# Properties predicted by machine learning for known or invented materials

Task: estimate the ML-r²SCAN+rVV10 result for monoclinic SbCl2 (C2/m, No. 12).
Answer: distance to the next valence band 0.52 eV

Task: estimate the ML-r²SCAN+rVV10 result for Sr9Zn3Sb6Se2O (P63/mcm).
Answer: distance to the next valence band 0.00 eV